Machine-learning estimates, not calculations

ML-predicted r²SCAN+rVV10 run on NdHg (111)/Bi (01-12) stack finished: work of separation per unit area = 1.54 J/m^2
ML-predicted r²SCAN+rVV10 run on NiSi2 (111)/MgSe2 (100) stack (remark: this method failed a lab check: work of separation) finished: work of separation per unit area = 0.67 J/m^2
ML-predicted r²SCAN+rVV10 run on Cmcm TiSi2(001) on R-3m CdCl2(0001) (remark: this method failed a lab check: work of separation) finished: work of separation per unit area = 0.28 J/m^2
ML-predicted r²SCAN+rVV10 run on IrSi (010)/CaMg2N2 (0001) stack (remark: this method failed a lab check: work of separation) finished: work of separation per unit area = 1.67 J/m^2
ML-predicted r²SCAN+rVV10 run on I4/mmm TiAl3(112) on Cmc21 Si2N2O(100) (remark: this method failed a lab check: work of separation) finished: work of separation per unit area = 2.92 J/m^2
ML-predicted r²SCAN+rVV10 run on Nb2C (100)/CuAu (110) stack finished: work of separation per unit area = 3.07 J/m^2
ML-predicted r²SCAN+rVV10 run on Pm-3m ScAl3(111) on P63/mmc BaAgSb(0001) (remark: this method failed a lab check: work of separation) finished: work of separation per unit area = 0.63 J/m^2
ML-predicted r²SCAN+rVV10 run on TiC (100)/Nb2C (201) stack finished: work of separation per unit area = 3.78 J/m^2
ML-predicted r²SCAN+rVV10 run on P63/mmc MnTe(10-12) on Pnma BaBr2(001) finished: work of separation per unit area = 0.47 J/m^2
ML-predicted r²SCAN+rVV10 run on Co2FeSi (111)/Na2HgO2 (001) stack (remark: this method failed a lab check: work of separation) finished: work of separation per unit area = 1.05 J/m^2
ML-predicted r²SCAN+rVV10 run on Cmce Ga(100) on Fd-3m TiW(100) [bcc (100)] finished: work of separation per unit area = 3.45 J/m^2
ML-predicted r²SCAN+rVV10 run on Ca (001) on a W-terminated WC (0001) substrate (remark: this method has passed no lab check, and failed one on pairs that react) finished: interface separation energy = 2.11 J/m^2
ML-predicted r²SCAN+rVV10 run on V (110)/In (001) stack finished: work of separation per unit area = 2.7 J/m^2
ML-predicted r²SCAN+rVV10 run on YGa2 (0001)/NdSe (100) stack finished: work of separation per unit area = 1.56 J/m^2
ML-predicted r²SCAN+rVV10 run on AcOBr (001)/tetragonal GeO2 (100) stack finished: work of separation per unit area = 0.62 J/m^2
ML-predicted r²SCAN+rVV10 run on Nb3Se4 (10-10)/TaP (001) stack finished: work of separation per unit area = 2.87 J/m^2
ML-predicted r²SCAN+rVV10 run on PbSe (100)/LuNiSb (110) stack finished: work of separation per unit area = 1.17 J/m^2
ML-predicted r²SCAN+rVV10 run on Fm-3m K2PtCl6(100) on Fm-3m CdO(100) finished: work of separation per unit area = 0.27 J/m^2
ML-predicted r²SCAN+rVV10 run on HoHg (111)/VRh3 (100) stack finished: work of separation per unit area = 3.75 J/m^2
ML-predicted r²SCAN+rVV10 run on Cmcm YSi(001) on P63/mmc Tb(0001) finished: work of separation per unit area = 2.29 J/m^2
ML-predicted r²SCAN+rVV10 run on CuInTe2 (110)/InS (010) stack finished: work of separation per unit area = 0.61 J/m^2
ML-predicted r²SCAN+rVV10 run on TaSi2 (0001)/MnGa (001) stack finished: work of separation per unit area = 3.89 J/m^2
ML-predicted r²SCAN+rVV10 run on Ce (111) on a BaO (001) substrate (remark: this method failed a lab check: a work of adhesion's change between two substrates) finished: interface separation energy = 1.31 J/m^2
ML-predicted r²SCAN+rVV10 run on hexagonal YSi2 (11-20)/W2C (101) stack finished: work of separation per unit area = 3.55 J/m^2